Throughout this document, values are a machine-learned model's estimates of what the named functional would produce, not calculations or measurements. Some random noise has been added.

Modelling a vacancy decorated with three In and one P on adjacent substitutional sites in diamond-cubic Ge (Fd-3m, #227) (remark: all defects neutral) with ML-HSE06, one finds that the total binding energy is 4.57 eV.
Density functional theory with ML-HSE06 puts the association energy (> 0 is attractive) for neutral pair from neutral constituents for substitutional B on the Ge site next to substitutional H on the Si site in zinc blende Si0.5Ge0.5 (F-43m, No. 216, ordered alloy structure) at about 0.29 eV.
Question: For Al on Si's site next to interstitial W in diamond cubic Si (Fd-3m), what is the E_bind (neutral defects, > 0 is attractive) in ML-HSE06? Answer: 1.68 eV.
We report the ML-HSE06 binding energy (positive if they attract) (between neutral defects) for a Zr_{Si}-Cl_{i} pair in Si-I as about 2.29 eV.
With ML-HSE06, the binding energy E_b (neutral pair from neutral constituents, positive means attraction) for a P substitutional on Si adjacent to a Mn substitutional on Si (P_{Si}–Mn_{Si}) in zincblende Si0.5Ge0.5 (F-43m, ordered mixed crystal) is 1.52 eV.
As for Zr on Si's site next to interstitial Co in diamond cubic Si (Fd-3m), the pair binding energy for neutral defects (energy cost of separating the pair) with ML-HSE06 comes out at 1.45 eV.
With ML-HSE06, the total association energy (energy released when the vacancy and all dopants come together, all species neutral) for a vacancy whose nearest neighbours include three Se and one Sn in α-Ge is 6.54 eV.
The ML-HSE06 data give the interstitial detachment energy (cost of moving the added interstitial far from the cluster, all species neutral) for the defect in Si-I made by adding C at an interstitial site to a single SnV defect as about 5.3 eV.
The ML-HSE06 data give the binding energy of the complex for neutral defects (positive means attraction) for a Zn_i-B_Ge pair in zinc-blende Si0.5Ge0.5 (an ordered alloy) as 1.24 eV.
Going by ML-HSE06, the overall cluster binding energy (all species neutral, positive when more stable than the fully separated parts) for a vacancy decorated with one N and three C on adjacent substitutional sites in diamond cubic Si should be 4.5 eV.
For a defect pair of a Zr interstitial defect and a Zr-on-Si substitution (Zrᵢ–Zr(Si)) in zinc-blende GeSi (an ordered alloy), the E_b (positive if bound) for neutral pair from neutral constituents expected from ML-HSE06 is 1.9 eV.
Q: What is the ML-HSE06 binding energy of the added interstitial for a single Ni interstitial trapped by the Bi4V complex in diamond-cubic germanium (Fd3̄m) (remark: all defects neutral)? A: 0.9 eV.
Next is a complex of one vacancy and two N and one In on adjoining lattice sites in diamond cubic Si (Fd-3m), where ML-HSE06 puts the total binding energy (neutral cluster relative to all its separate neutral parts, positive if bound) at 6.46 eV.
